Estimates for ideal, clean interfaces

Q: What does ML-estimated r2SCAN+rVV10 give for LaMg2 (110) on LaNi2 (100)?
A: The work of separation is 2.4 J m⁻².

Q: What does ML-estimated r2SCAN+rVV10 give for TiW (110) [bcc (110)] on Li2AgSb (100) (remark: this method failed a lab check: work of separation)?
A: The work of separation is 2.1 J m⁻².

Q: What does ML-estimated r2SCAN+rVV10 give for Ti2AlN (10-10) on NbB2 (10-11)?
A: The work of separation is 1.9 J m⁻².

Task: estimate the ML-estimated r2SCAN+rVV10 result for Cmcm TiSi2(001) on Pm-3n V3Sb(100).
Answer: work of separation 3.2 J m⁻²

Q: What does ML-estimated r2SCAN+rVV10 give for LaCrO3 (100) on Bi2GeO5 (100)?
A: The work of separation is 2.2 J m⁻².

Task: estimate the ML-estimated r2SCAN+rVV10 result for LiGa (111) on FeRh (110).
Answer: work of separation 1.9 J m⁻²

Task: estimate the ML-estimated r2SCAN+rVV10 result for HfRu (100) on Cs2PbCl6 (100) (remark: this method failed a lab check: work of separation).
Answer: work of separation 1.9 J m⁻²

Q: What does ML-estimated r2SCAN+rVV10 give for NiB (010) on Co2AlSi2 (01-11)?
A: The work of separation is 2.6 J m⁻².

Task: estimate the ML-estimated r2SCAN+rVV10 result for AlB2-type YSi2 (10-10) on CdBr2 (0001) [4H polytype] (remark: this method failed a lab check: work of separation).
Answer: work of separation 0.2 J m⁻²

Q: What does ML-estimated r2SCAN+rVV10 give for the Bi (0001)–Zr-terminated ZrB2 (0001) interface (remark: this method has passed no lab check, and failed one on pairs that react)?
A: The work of separation is 1.7 J m⁻².

Task: estimate the ML-estimated r2SCAN+rVV10 result for CoPt (001) on TlBiTe2 (01-12) (remark: this method failed a lab check: work of separation).
Answer: work of separation 2.2 J m⁻²

Q: What does ML-estimated r2SCAN+rVV10 give for SrHg (100) on HfC (100)?
A: The work of separation is 1.4 J m⁻².

Q: What does ML-estimated r2SCAN+rVV10 give for TiAl (101) on Nb5Se4 (110)?
A: The work of separation is 1.9 J m⁻².

Q: What does ML-estimated r2SCAN+rVV10 give for Ag2O (100) on Ba2ZnAs2 (010)?
A: The work of separation is 2 J m⁻².

Q: What does ML-estimated r2SCAN+rVV10 give for Immm V3B4(001) on R-3m KNdTe2(10-14) (remark: this method failed a lab check: work of separation)?
A: The work of separation is 1.5 J m⁻².

Q: What does ML-estimated r2SCAN+rVV10 give for P-3m1 Sc2C(0001) on R-3c Al2O3(0001) (remark: this method failed a lab check: work of separation)?
A: The work of separation is 1.9 J m⁻².

Task: estimate the ML-estimated r2SCAN+rVV10 result for F-43m ZnS(111)B on R-3m KErTe2(0001).
Answer: work of separation 0.6 J m⁻²

Task: estimate the ML-estimated r2SCAN+rVV10 result for the Pb (111)–NbC (110) interface (remark: this method has passed no lab check, and failed one on pairs that react).
Answer: work of separation 2 J m⁻²

Task: estimate the ML-estimated r2SCAN+rVV10 result for Zr2Si (001) on AgInTe2 (001) (remark: this method failed a lab check: work of separation).
Answer: work of separation 2.5 J m⁻²

Q: What does ML-estimated r2SCAN+rVV10 give for CaTiO3 (100) on CaPtO3 (110)?
A: The work of separation is 3.4 J m⁻².

Task: estimate the ML-estimated r2SCAN+rVV10 result for TiN (100) on BaHfN2 (001) (remark: this method failed a lab check: work of separation).
Answer: work of separation 1.1 J m⁻²

Q: What does ML-estimated r2SCAN+rVV10 give for Ga3PO7 (11-20) on OsAl2 (001)?
A: The work of separation is 2.7 J m⁻².

Task: estimate the ML-estimated r2SCAN+rVV10 result for Ti2AlN (0001) on InI (111) (remark: this method failed a lab check: work of separation).
Answer: work of separation 1.8 J m⁻²

Q: What does ML-estimated r2SCAN+rVV10 give for ZrB12 (100) on Sb2Te (0001)?
A: The work of separation is 1 J m⁻².